1. monoclinic CuMgInTe<sub>3</sub> in Cm, monoclinic: ML-r2SCAN and r2SCAN+rVV10 high-frequency dielectric constant 8.5
2. non-crystalline GaSbS (atomic ratio Ga:Sb:S = 22:17:61): ML-HSE (remark: a learned potential made the glass) predicted bandgap without tail states 2.26 eV
3. orthorhombic Hf<sub>2</sub>Zr<sub>2</sub>CuAu (010) surface in Cmmm, orthorhombic: ML-r²SCAN work function Φ 4.19 eV
4. β-Al<sub>1.25</sub>In<sub>0.5</sub>Ga<sub>0.25</sub>O<sub>3</sub>/β-Al<sub>1.25</sub>In<sub>0.25</sub>Ga<sub>0.5</sub>O<sub>3</sub> heterojunction, (010) orientation, at the in-plane lattice constant of β-Ga<sub>2</sub>O<sub>3</sub>: an ML model of a dielectric-dependent hybrid + spin-orbit coupling (remark: this method failed a lab check) barrier height for holes going from β-Al<sub>1.25</sub>In<sub>0.5</sub>Ga<sub>0.25</sub>O<sub>3</sub> to β-Al<sub>1.25</sub>In<sub>0.25</sub>Ga<sub>0.5</sub>O<sub>3</sub> -0.01 eV
5. orthorhombic Sr<sub>2</sub>IrO<sub>4</sub> in Pbam, orthorhombic, Dy<sub>Sr</sub>: ML-r2SCAN with HSE06 band edges (remark: further charges may be stable; 4f levels left out) (1+/0) thermodynamic transition level above the valence band edge 1.56 eV
6. monoclinic SnOs<sub>2</sub>O<sub>6</sub> in C2/c, monoclinic, oxygen vacancy migration, ion charge: -2, path: the easiest: ML-r2SCAN on a learned potential's paths E<sub>mig</sub> 1.56 eV
7. hexagonal RbSnSb in P6<sub>3</sub>mc, hexagonal: ML-HSE06 with spin-orbit coupling predicted energy band gap 0.57 eV
8. Ba2AgAu6 in C2/m: ML-r²SCAN unscreened plasma frequency 3.71 eV
9. LaRu<sub>2</sub>/4H-SiC(0001) stack: ML-r²SCAN interface energy 0.72 J/m^2
10. LiTl3Ti2O8F2 in C2/c: ML-HSE high-frequency dielectric constant 4.86
11. trigonal Ti<sub>3</sub>HfIn<sub>2</sub>C<sub>2</sub> (02-21) surface in P3m1, trigonal: ML-RPBE RPBE adsorption energy of N -1.69 eV
12. CaMg2 on ZnS(110): ML-r²SCAN interface energy -2.12 J/m^2
13. amorphous B69Si31 oxynitride with 69% N: ML-r2SCAN with HSE06's shift (remark: a learned potential made the glass; this method failed a lab check) predicted Tauc bandgap E<sub>g</sub> 4.48 eV
14. NH4CdCl3 in Pnma, temperature: 300: ML-r2SCAN+rVV10 directionally averaged lattice thermal conductivity κ<sub>l</sub> at 300 K for a monoisotopic composition (Peierls–Boltzmann equation, r2SCAN) 1.24 W/(m·K)
15. orthorhombic Ba<sub>2</sub>Gd<sub>2</sub>O<sub>5</sub> (100) surface in Pbam, orthorhombic, from the bulk band edges: ML-r²SCAN ionization potential 3.81 eV
16. triclinic C<sub>22</sub>H<sub>42</sub>Si<sub>2</sub> in P-1, triclinic: ML-r²SCAN rigidity modulus 4.72 GPa